Machine-learning estimates, not calculations

Pt(001) bonded to TiSi₂(001) (C49 type)
functional: surrogate r2SCAN+rVV10
remark: this method has passed no lab check, and failed one on pairs that react
separation work: 5.21 J/m²

VP(101̄0)/Dy(101̄1)
functional: surrogate r2SCAN+rVV10
ideal work of separation (W_sep): 3.08 J/m²

Cu₂CdSiTe₄(001)/AlO₂H(100)
functional: surrogate r2SCAN+rVV10
ideal work of separation (W_sep): 0.38 J/m²

Rb₃AuO(110)/KH(100)
functional: surrogate r2SCAN+rVV10
ideal work of separation (W_sep): 0.23 J/m²

Cu₃NbSe₄(100)/cubic PbTiO₃(100)
functional: surrogate r2SCAN+rVV10
ideal work of separation (W_sep): 0.96 J/m²

Rh(001) bonded to Al-terminated aluminium diboride-structured AlB₂(0001)
functional: surrogate r2SCAN+rVV10
remark: this method has passed no lab check, and failed one on pairs that react
separation work: 5.87 J/m²

Fd-3m SrPd2(100) on Pnma Ir2Si(010)
functional: surrogate r2SCAN+rVV10
ideal work of separation (W_sep): 2.9 J/m²

Zr₃Si(100)/BiOI(001)
functional: surrogate r2SCAN+rVV10
remark: this method failed a lab check: work of separation
ideal work of separation (W_sep): 1.03 J/m²